{"formula": "RaMg4Si2As6", "sg": "P-4m2", "xc": "ML-r²SCAN+rVV10", "remark": "without LO-TO splitting", "highest Γ-point phonon frequency [cm^-1]": 407}
{"formula": "AlSb", "case": "interstitial Al", "xc": "ML-DD-RSH-CAM", "remark": "further charges may be stable", "(+/0) defect level above the top of the valence band [eV]": 1.79}